Machine-learning estimates, not calculations

monoclinic HfO2, interstitial Fe and one In atom in place of a host Hf atom on neighbouring sites by surrogate HSE06 (remark: shallow levels aren't counted) => ε(-2/-3) above the valence band maximum 5.5 eV
zinc-blende ZnS, extra, interstitial H atom paired with an extra, interstitial N atom by estimated HSE06 (remark: shallow levels aren't counted) => E(+2/+1) − E_VBM 0.08 eV
quartz-type GeO2, F substituting for O next to La on the Ge site by ML-predicted HSE06 (remark: shallow levels aren't counted) => +1/0 thermodynamic level (from VBM) 1.27 eV
rock-salt MgO, Be occupying one Mg site next to the V_Mg defect by ML-estimated HSE06 (remark: shallow levels aren't counted) => transition level above valence band (+1/0) 0.49 eV
hexagonal La2O3, substitutional Zr on the La site directly beside the Li_i defect by estimated HSE06 (remark: shallow levels aren't counted) => 0/-1 level, VBM-referenced 5.11 eV
wurtzite GaN, Ni on Ga's site next to Sn on Ga's site by ML-predicted HSE06 (remark: shallow levels aren't counted) => transition level above valence band (+1/0) 0.51 eV
monoclinic ZrO2, O occupying one Zr site as a nearest neighbour of substitutional Si on the Zr site by ML-HSE06 (remark: shallow levels aren't counted) => ε(-1/-2) referenced to the valence band edge 3.34 eV
h-BN, one Li atom in an interstitial position adjacent to one Se atom in place of a host N atom by surrogate HSE06 (remark: shallow levels aren't counted) => transition level for +1/0 relative to the VBM 3.21 eV
α-Al2O3 (space group R-3c), Be replacing an Al atom paired with a Li atom at an interstitial site by ML-estimated HSE06 (remark: shallow levels aren't counted) => transition level for +2/+1 relative to the VBM 0.45 eV
HfZrO4 (space group Pc), substitutional Ca on the Hf site and the Hf_i defect on neighbouring sites, an ordered alloy by ML-predicted HSE06 (remark: shallow levels aren't counted) => ε(0/-1) referenced to the valence band edge 4.77 eV
anatase TiO2, Mo on Ti's site next to P on Ti's site by ML-HSE06 (remark: shallow levels aren't counted) => transition level above valence band (+1/-1) 3.64 eV
cuprite (Cu2O), N on O's site next to Sr on Cu's site by estimated HSE06 (remark: shallow levels aren't counted) => thermodynamic charge transition level (+1/0) from the valence band 0.18 eV
diamond, one F atom in an interstitial position and the Cu_i defect on neighbouring sites by surrogate HSE06 (remark: shallow levels aren't counted) => transition level above valence band (0/-1) 4.5 eV
SiGe, ordered as zinc blende (the real alloy is random), substitutional Bi on the Si site immediately neighbouring a single O interstitial by surrogate HSE06 (remark: shallow levels aren't counted) => thermodynamic charge transition level (+1/-1) from the valence band 1.03 eV
bixbyite In2O3 (space group Ia-3), Be_In-Ca_In pair by ML-predicted HSE06 (remark: shallow levels aren't counted) => thermodynamic charge transition level (+1/0) from the valence band 0.75 eV
wurtzite ZnO (space group P63mc), nearest-neighbour configuration of one Mn atom in an interstitial position and Nb occupying one Zn site by ML-estimated HSE06 (remark: shallow levels aren't counted) => transition level for +5/+4 relative to the VBM 0.67 eV
4H-SiC (space group P63mc), K on C's site next to interstitial H by ML-predicted HSE06 (remark: shallow levels aren't counted) => (0/-1) level measured from the valence band maximum 1.9 eV
germanium, Li_i-Li_i complex by surrogate HSE06 (remark: shallow levels aren't counted) => +2/0 charge-state transition energy above the VBM 0.63 eV
β-Ga2O3, Fe on the Ga sublattice adjacent to P substituting for O by ML-HSE06 (remark: shallow levels aren't counted) => transition level above valence band (+4/+3) 1.59 eV
crystalline InGaZnO4, with Ga and Zn ordered in rows, Ca in place of one In atom paired with an Y atom occupying a Zn site by surrogate HSE06 (remark: shallow levels aren't counted) => E(+1/0) − E_VBM 0.19 eV
wurtzite AlN (space group P63mc), Ni_Al-Ta_Al complex by ML-predicted HSE06 (remark: shallow levels aren't counted) => 0/-1 charge-state transition energy above the VBM 4.49 eV
ZrSiO4 (space group I41/amd), single Ga atom replacing Si directly beside the Mg_Si substitutional defect by ML-predicted HSE06 (remark: shallow levels aren't counted) => transition level for +1/0 relative to the VBM 0.54 eV
wurtzite BeO, Se on O's site next to interstitial N by surrogate HSE06 (remark: shallow levels aren't counted) => +1/0 ionization level above the VBM 3.43 eV
tetragonal SrTiO3, one P atom in place of a host O atom immediately neighbouring Mn occupying one Sr site by estimated HSE06 (remark: shallow levels aren't counted) => position of the +5/+3 level above the VBM 1.73 eV
quartz (SiO2) (space group P3221), nearest-neighbour pair of Li on the Si sublattice and substitutional As on the Si site by estimated HSE06 (remark: shallow levels aren't counted) => position of the 0/-1 level above the VBM 2.85 eV
β-Si3N4, complex of calcium in place of one silicon atom and lutetium on the silicon site by surrogate HSE06 (remark: shallow levels aren't counted) => +2/+1 charge-state transition energy above the VBM 0.01 eV
cubic BAs (space group F-43m), extra K atom between lattice sites immediately neighbouring an empty As lattice site by surrogate HSE06 (remark: shallow levels aren't counted) => transition level for +1/0 relative to the VBM 0.6 eV
2H-MoS2 (space group P63/mmc), Be_Mo-Zn_Mo complex by ML-HSE06 (remark: shallow levels aren't counted) => -1/-2 level, VBM-referenced 0.6 eV
rhombohedral LaAlO3 (space group R-3c), iron interstitial beside tungsten on the lanthanum site by surrogate HSE06 (remark: shallow levels aren't counted) => E(+5/+4) − E_VBM 1.8 eV
zinc-blende GaAs (space group F-43m), nearest-neighbor pair of the gallium vacancy and a Li_Ga substitution by ML-HSE06 (remark: shallow levels aren't counted) => -2/-3 level relative to the VBM 0.84 eV
CuAu-type InGaAs2, P on the In sublattice in the first coordination shell of substitutional B on the Ga site, an ordered alloy by ML-HSE06 (remark: shallow levels aren't counted) => energy of the +1/0 transition above the valence band top 0.55 eV
2H-WSe2, Zn substituting for W paired with a single Ga atom replacing W at nearest-neighbour distance by ML-estimated HSE06 (remark: shallow levels aren't counted) => thermodynamic +1/0 level above the valence band 0.01 eV